Ti₂Ta₅W₂Er₂O₁₆ (10-14) surface (#166); ML-RPBE; N adsorption energy (RPBE): -1.44 eV
AuAl (P-6m2), (10-10) surface; ML-RPBE; H adsorption energy (RPBE): -0.10 eV
TiNbAs2Se2 (Cmmm), (131) surface; ML-RPBE; H adsorption energy (RPBE): 0.07 eV
Rh₂AlGe₂ (105) surface (#107); an ML model of the study of adsorption in HSE06 (starting from r2SCAN's structures); HSE06 ΔE_ads(H): -0.22 eV
Fe2CrSi (F-43m), (110) surface; ML-RPBE; RPBE E_ad(CO): -1.86 eV
V₅Ru (151) surface (#65); ML-RPBE; N adsorption energy (RPBE): -2.48 eV
Mg₈Co₉Ge₄Ir₃ (10-11) surface (#143); an ML model of the study of adsorption in HSE06+D4 (starting from r2SCAN's structures); ΔE_ads of H (HSE06-D4): -0.97 eV
Y₁₂Ni₆Ag (310) surface (#204); ML-RPBE; H adsorption energy (RPBE): -0.89 eV
Rh₅Sn₃ (201) surface (#55); ML-r2SCAN; DFT-r2SCAN adsorption energy of atomic fluorine: -0.27 eV
HfCo5P2 (Immm), (112) surface; ML-RPBE; H adsorption energy (RPBE): -0.72 eV
LaAuSn (101) surface (#62); ML-RPBE; O adsorption energy (RPBE): -1.65 eV
Bi₇Cu₁₁As₅S₂₃ (011) surface (#6); an ML model of the study of adsorption in HSE06 (starting from r2SCAN+rVV10's structures); E_ads of CO (HSE06): -0.48 eV
TiNiGe₂ (106) surface (#129); ML-r2SCAN; energy of adsorption of NH₃ (r²SCAN meta-GGA): -1.17 eV
Y₆Te₅S (010) surface (#12); ML-RPBE; H adsorption energy (RPBE): -0.54 eV
W₆CoGe (111) surface (#200); ML-RPBE; RPBE E_ad(NH): -1.03 eV
Ta₃Al (130) surface (#63); an ML model of the study of adsorption in HSE06 (starting from r2SCAN's structures); HSE06 ΔE_ads(H): -1.22 eV
Pt₂Cu₃Au (100) surface (#123); ML-RPBE; RPBE E_ad(CO): -1.42 eV
Sn₃MnN (130) surface (#63); ML-r2SCAN; DFT-r2SCAN adsorption energy of atomic hydrogen: -0.26 eV
Ba3AlN3 (P-1), (203) surface; an ML model of the study of adsorption in HSE06 (starting from r2SCAN's structures); E_ads of CO (HSE06): -1.68 eV
Ga₃Ru₃Pd₂ (010) surface (#25); ML-r2SCAN; DFT-r2SCAN adsorption energy of atomic sulfur: -1.27 eV
Mg₆Fe₅NiMoRh₂ (110) surface (#136); ML-RPBE; RPBE E_ad(CO): -1.66 eV
BaCu3Al2 (Cmmm), (021) surface; an ML model of the study of adsorption in HSE06+D4 (starting from r2SCAN's structures); ΔE_ads of N (HSE06-D4): -0.95 eV
ScHfNiPt (100) surface (#216); ML-RPBE; C adsorption energy (RPBE): 1.63 eV
Nb₃Tc (101) surface (#131); an ML model of the study of adsorption in HSE06 (starting from r2SCAN's structures); HSE06 ΔE_ads(H): -1.07 eV